Surrogate-model predictions

ML-estimated r2SCAN+rVV10 predicts that RuO$_{2}$(110) on top of Sr$_{2}$NBr(10$\bar{1}$1) (remark: this method failed a lab check: work of separation) has a work of separation of 1.4 J m-2. ML-estimated r2SCAN+rVV10 predicts that TaN(10$\bar{1}$1) [P$\bar{6}$m2] on top of Ag(100) has a work of separation of 2.9 J m-2. ML-estimated r2SCAN+rVV10 gives CaMg$_{2}$N$_{2}$(10$\bar{1}$1) on top of CaGe$_{2}$O$_{5}$(010) a work of separation of 0.7 J m-2. ML-estimated r2SCAN+rVV10 gives Y$_{5}$Ge$_{3}$(0001) on top of rhombohedral Ga$_{2}$O$_{3}$(0001) (remark: this method failed a lab check: work of separation) a work of separation of 3 J m-2.